Calculated results with some random noise added

Formula  Symmetry  System  Method  Remark  Result
Hf0.5Zr0.5O2 in hafnia's polar orthorhombic form, with Hf and Zr in alternate (001) planes  -  La_Hf-V_O pair  approximate HSE06  -  binding energy of the +1 complex 1.14 eV
wurtzite GaN  -  empty N lattice site as a nearest neighbour of In at a site normally held by Ga  approximate HSE06  -  binding energy (positive if they attract) (Fermi level at the valence band's top) 0.14 eV
hafnon (HfSiO4)  -  Ti substituting for Hf paired with the F-on-O substitution at nearest-neighbour distance  approximate HSE06  -  binding energy for all-neutral constituents 3.28 eV
CaF2  Fm-3m  Na at a site normally held by Ca with the Na_Ca substitutional defect as its nearest neighbour  approximate HSE06  -  binding energy of the 0 complex 0.6 eV
polar orthorhombic HfO2  -  Sr replacing a Hf atom next to Sr on the Hf site  approximate HSE06  -  binding energy with the Fermi level at mid-gap -1.05 eV
ZB GaAs  -  Si-on-As substitution and a vacant As site on neighbouring sites  approximate HSE06  v_As can rearrange into a lower defect  complex binding energy, Si_As(-1) + v_As(+1) → Si_As–v_As(0) 0.49 eV
wurtzite AlN  -  Be_Al-V_Al complex  approximate HSE06  Be_Al–v_Al can rearrange into a lower defect; v_Al can rearrange into a lower defect  fixed-charge binding energy for Be_Al(0) + v_Al(0) → Be_Al–v_Al(0) 0.82 eV
zinc-blende CdTe  -  nearest-neighbor pair of the Cd vacancy and an As atom occupying a Te site  approximate HSE06  As_Te–v_Cd(+2) can rearrange into a lower defect; As_Te–v_Cd can rearrange into a lower defect; the host may rearrange around As_Te(+1)  binding energy for As_Te(+1) + v_Cd(0) + h⁺ → As_Te–v_Cd(+2) 1.79 eV
4H-SiC  P63mc  nearest-neighbor pair of a vacant Si site and N at a C site  approximate HSE06  N_C–v_Si can rearrange into a lower defect; v_Si can rearrange into a lower defect  neutral complex dissociation energy 3.33 eV
corundum (Al2O3)  -  C on the O site paired with C on the O site  approximate HSE06  C_O–C_O(+4) may not be converged; the host may rearrange around C_O–C_O(+4); a level of C_O–C_O may be missing  binding energy (attraction positive) for C_O(+2) + C_O(+2) → C_O–C_O(+4) 2.74 eV
SiGe, ordered as zinc blende (the real alloy is random)  -  O interstitial beside a Si vacancy  approximate HSE06  v_Si–O_i(0) can rearrange into a lower defect  binding energy, neutral complex from neutral partners 0.77 eV
α-quartz SiO2  -  complex of tin at a silicon site and an oxygen atom at an interstitial site  approximate HSE06  the host may rearrange around Sn_Si–O_i(-1)  pair binding energy for a Fermi level at mid-gap 0.26 eV
bulk 2H-MoS2  -  F occupying one S site next to N on the S sublattice  approximate HSE06  -  binding energy (positive if they attract) (Fermi level at the valence band's top) 0.9 eV
diamond  -  complex of nitrogen replacing a carbon atom and a carbon atom at an interstitial site  approximate HSE06  -  binding energy of the complex formed via N_C(0) + C_i(-1) → N_C–C_i(-1) 5.68 eV
MgO  Fm-3m  Ga_Mg-Li_Mg pair  approximate HSE06  -  binding energy of the 0 complex 0.58 eV
3C-GaP  -  Cd_Ga substitutional defect and the Cd-on-Ga substitution on neighbouring sites  approximate HSE06  -  binding energy at E_F = mid-gap -0.71 eV